Estimates for ideal, clean interfaces

We ran surrogate r²SCAN+rVV10 on a rhombohedral Cs$_{2}$O (0001)/cubic InP (111)B stack and found that its work of separation is 0.82 J/m^2.
We ran surrogate r²SCAN+rVV10 on Fm-3m Pb(110) on P42/mnm Bi2MgO6(110) (remark: this method failed a lab check: work of separation) and found that its work of separation is 2.88 J/m^2.